Estimates from a network trained on simulations for possibly hypothetical materials (not first-principles results):

crystal; symmetry; functional; remark; result
RuAl (110)/BAs (110) (zinc blende type); -; ML-r2SCAN+rVV10 with HSE06 band edges; -; φBn 1.5 eV
Zr2Ti3C5; P-31m, no. 162; ML-LDA; -; ΔEf -0.9 eV/atom
Fm-3m Pt(100) on Cc Cu2SiSe3(010); -; ML-r2SCAN+rVV10 with HSE06 band edges; this method failed a lab check; φBn 0.6 eV
Pd5Pt6Al; Immm, no. 71; ML-r2SCAN; -; predicted E_gap 0.0 eV